Surrogate-model predictions

wurtzite GaN, Li substituting for Ga and the Cu interstitial side by side / ML-HSE06 (remark: shallow levels aren't counted) / depth of the 0/-1 level below the CBM: 1.42 eV
monoclinic ZrO2, complex of interstitial Mn and an extra, interstitial O atom / ML-HSE06 (remark: shallow levels aren't counted) / transition level above valence band (0/-1): 3.25 eV
crystalline InGaZnO4, with Ga and Zn ordered in rows, As on Zn's site next to Mg on In's site / ML-estimated HSE06 (remark: shallow levels aren't counted) / ε(+1/0) above the valence band maximum: 2.08 eV
monoclinic HfO2 (P21/c), Be on Hf's site next to C on O's site / estimated HSE06 / association energy for Be_Hf(-2) + C_O(+2) → Be_Hf–C_O(0): 3.34 eV
rhombohedral LaAlO3, one Mg atom in place of a host La atom and one Sn atom in place of a host Al atom on neighbouring sites / ML-predicted HSE06 / energy gain upon Mg_La(+1) + Sn_Al(+1) → Mg_La–Sn_Al(+2): 0.16 eV
α-quartz SiO2, extra F atom between lattice sites and substitutional Sc on the Si site side by side / ML-HSE06 / binding energy evaluated at mid-gap: -0.43 eV
Si2N2O (Cmc21), Ge migration by the interstitial mechanism, orthorhombic, charge +1 / ML-r2SCAN / migration barrier: 0.72 eV
bixbyite In2O3 (Ia-3), Nb_In-Sr_In pair / ML-estimated HSE06 / binding energy (positive if they attract) (between neutral defects): 3 eV
SiGe, ordered as zinc blende (the real alloy is random), Li interstitial and C occupying one Si site side by side / ML-estimated HSE06 (remark: shallow levels aren't counted) / +1/-1 level relative to the VBM: 1.09 eV
4H-SiC, nearest-neighbor pair of a Cl_i interstitial and a Mg_Si substitution / ML-predicted HSE06 (remark: shallow levels aren't counted) / location of ε(+1/0) above the valence band edge: 0.48 eV
diamond, Cr_C substitutional defect adjacent to Mg substituting for C / ML-predicted HSE06 / binding energy (positive if they attract) (Fermi level at mid-gap): 4.9 eV
monoclinic Ga2O3, Mg on Ga's site next to P on Ga's site / ML-HSE06 / neutral complex dissociation energy: 3.41 eV
bixbyite Y2O3, F on O's site next to Sn on Y's site / surrogate HSE06 / binding energy associated with F_O(+1) + Sn_Y(+1) → F_O–Sn_Y(+2): -0.13 eV
Al2O3, Mn on interstitial sites in the +2 charge state, corundum / ML-estimated r2SCAN / migration barrier: 3.57 eV
zinc-blende InP, complex of one Cl atom in an interstitial position and a single Mn interstitial at nearest-neighbour separation / estimated HSE06 / association energy for Cl_i(+1) + Mn_i(+1) → Cl_i–Mn_i(+2): 0.36 eV
garnet Y3Al5O12, Sn_i, q = 0 / ML-predicted HSE06 / migration barrier: 0.6 eV
SnO, Ge(i) [+2], tetragonal / estimated HSE06 / migration barrier: 1.01 eV
Ge-I, nearest-neighbor pair of Cl at a Ge site and Al at a Ge site / ML-predicted HSE06 (remark: shallow levels aren't counted) / +1/0 thermodynamic level below the CBM: 0.33 eV
2H-WS2 (P63/mmc), Ga on the W sublattice next to a single Nb atom replacing W / ML-HSE06 (remark: shallow levels aren't counted) / transition level above valence band (-2/-3): 1.04 eV
HfZrO4 (Pc), F at an interstitial site next to a vacancy left by a missing O atom, an ordered alloy / ML-HSE06 (remark: shallow levels aren't counted) / transition level above valence band (+2/+1): 0.68 eV
rock-salt MgO, K_i defect immediately neighbouring As occupying one O site / ML-predicted HSE06 / fixed-charge binding energy for As_O(+4) + K_i(+1) → As_O–K_i(+5): -0.92 eV
rutile GeO2 (P42/mnm), interstitial H next to interstitial K / surrogate HSE06 (remark: shallow levels aren't counted) / thermodynamic +2/0 level above the valence band: 3.64 eV
c-Si, C_i interstitial paired with a Ni_i interstitial / ML-HSE06 / Fermi-level-dependent binding energy at mid-gap: 0.88 eV
AlAs (F-43m), F migration by the vacancy mechanism, zinc-blende, on As's site, paired with a vacancy of As, charge +3 / surrogate HSE06 / diffusion barrier: 2.39 eV